Machine-learning estimates, not calculations

Within estimated r2SCAN+rVV10, orthorhombic NiGe (101) on a hexagonal Ti (0001) substrate is found to have an ideal work of separation (W_sep) of 4.3 J m-2.
Co(0001) on Sn-ended Ti2SnC(0001) (211 MAX structure) was studied in estimated r2SCAN+rVV10 (remark: this method has passed no lab check, and failed one on pairs that react), where its separation work equals 3.1 J m-2.
cubic Na2Se (111) on a rhombohedral Al2O3 (0001) substrate was studied in estimated r2SCAN+rVV10, where its ideal work of separation (W_sep) equals 1.8 J m-2.
Within estimated r2SCAN+rVV10, cubic CoSi (110) on a cubic Ag (111) substrate is found to have an ideal work of separation (W_sep) of 2.1 J m-2.
Pd (001)/Y-terminated YB2 (0001) (aluminium diboride structure) was studied in estimated r2SCAN+rVV10 (remark: this method has passed no lab check, and failed one on pairs that react), where its separation work equals 4.6 J m-2.
Within estimated r2SCAN+rVV10, cubic YbIn (111) on a trigonal Ti2O (01-11) substrate is found to have an ideal work of separation (W_sep) of 2.2 J m-2.
Within estimated r2SCAN+rVV10, Pm-3m Cu3Au(100) on P-3m1 Ni2In3(0001) is found to have an ideal work of separation (W_sep) of 2.5 J m-2.
cubic ZnS (110) on a cubic Na2Te (110) substrate was studied in estimated r2SCAN+rVV10, where its ideal work of separation (W_sep) equals 0.7 J m-2.